1. crystalline Ti3YN4/a-ZrO2 gate stack, with 4.5 interfacial O atoms per nm²: ML-DFT-r2SCAN (remark: a learned potential made the glass; this method failed a lab check) effective work function 4.33 eV
2. crystalline PtW/a-Al2O3 gate stack: ML-DFT-r2SCAN (remark: a learned potential made the glass; this method failed a lab check) effective work function 4.87 eV
3. Ni3Au/a-ZrO2 gate stack, with 2 interfacial O atoms per nm²: ML-DFT-r2SCAN (remark: a learned potential made the glass; this method failed a lab check) effective work function 4.76 eV
4. NiTa on amorphous ZrO2: ML-DFT-r2SCAN (remark: a learned potential made the glass; this method failed a lab check) effective work function 4.01 eV
5. crystalline Pd3Ir/a-Al2O3 gate stack, with 7 interfacial O atoms per nm²: ML-DFT-r2SCAN (remark: a learned potential made the glass; this method failed a lab check) effective work function 6.49 eV
6. AuLa on amorphous SiO2: ML-DFT-r2SCAN (remark: a learned potential made the glass; this method failed a lab check) effective work function 3.18 eV
7. AgIr/a-HfO2 gate stack, with 4.5 interfacial O atoms per nm²: ML-DFT-r2SCAN (remark: a learned potential made the glass; this method failed a lab check) effective work function 5.33 eV
8. AuTi/a-ZrO2 gate stack, with 4.5 interfacial O atoms per nm²: ML-DFT-r2SCAN (remark: a learned potential made the glass; this method failed a lab check) effective work function 3.91 eV